Learned estimates of DFT results for real and hypothetical materials (not simulated directly):

compound	symmetry	system	method	remark	valence band maximum below the vacuum level [eV]
lithium iron fluorosulfate (LiFe(SO4)F)	I-4, #82	(211) surface, from the bulk band edges	ML-r2SCAN+U	-	6.00
Ba2VN3	C2/c	(001) surface, from the bulk band edges	ML-hybrid DFT (HSE06)	-	4.08
tin tetrachloride (SnCl4)	I41/amd, #141	(100) surface, from the bulk band edges	ML-hybrid DFT (HSE06)	-	8.97
Sr3Al4Cr2O12 (100) surface	F-43m, #216	from the bulk band edges	ML-r2SCAN+U	-	4.60
KH2PO2	Pnma	(100) surface, from the bulk band edges	ML-hybrid DFT (HSE06)	-	6.66
TlSmW2O8	C2/m	(31-1) surface, from the bulk band edges	ML-DFT (r2SCAN)	4f levels left out	7.04
NaPbF4 (001) surface	I4/mcm, #140	from the bulk band edges	ML-DFT (r2SCAN)	-	6.90
ordered Mg0.75Hg0.25O (110) surface	Pmn21, #31	from the bulk band edges	ML-hybrid DFT (HSE06)	-	6.55
Fe7AlO12 (001) surface	P-1, #2	from the bulk band edges	ML-hybrid DFT (HSE06)	-	7.02
MnWO3 (0001) surface	R-3, #148	from the bulk band edges	ML-hybrid DFT (HSE06)	-	3.86
CoSO4	Pnma	(210) surface, from the bulk band edges	ML-r2SCAN+U	-	8.08
SiB5C (101) surface	C2/m, #12	from the bulk band edges	ML-hybrid DFT (HSE06)	-	6.15
La2HfO5 (210) surface	Pnma, #62	from the bulk band edges	ML-hybrid DFT (HSE06)	-	6.82
YAg3P2S8 (110) surface	C2/c, #15	from the bulk band edges	ML-hybrid DFT (HSE06)	-	6.55
BGGS (BaGa2GeS6)	C2/c, #15	(13-1) surface, from the bulk band edges	ML-hybrid DFT (HSE06)	-	6.66
yttrium metaborate (YB3O6)	Ibam, #72	(010) surface, from the bulk band edges	ML-hybrid DFT (HSE06)	-	8.53
CuBSe2 (100) surface	P21, #4	from the bulk band edges	ML-DFT (r2SCAN)	-	5.15
ordered Mg0.5Cd0.5Te (103) surface	I-42d, #122	from the bulk band edges	ML-DFT (r2SCAN)	-	5.96
BaCr2(As2O7)2	P-1	(01-1) surface, from the bulk band edges	ML-r2SCAN+U	-	7.16
Hg2ZnTe3 (130) surface	Imm2, #44	from the bulk band edges	ML-DFT (r2SCAN)	-	5.09
Ba7Bi4Al4O7 (10-10) surface	P-31c, #163	from the bulk band edges	ML-hybrid DFT (HSE06)	-	2.96
BaZn(CO3)F2	P63/m	(30-31) surface, from the bulk band edges	ML-hybrid DFT (HSE06)	-	8.24
BaCa2Te3 (10-11) surface	P-3m1, #164	from the bulk band edges	ML-r2SCAN+rVV10	-	4.47
Ca2CuRuO5 (120) surface	Pmn21, #31	from the bulk band edges	ML-DFT (r2SCAN)	-	4.31